Machine-learning estimates, not calculations

According to ML-predicted r²SCAN+rVV10, CaMg2Bi2 (0001) (P-3m1) covered by ErMg (110) (Pm-3m) (remark: this method failed a lab check: work of separation) has a work of separation of 1.34 J/m².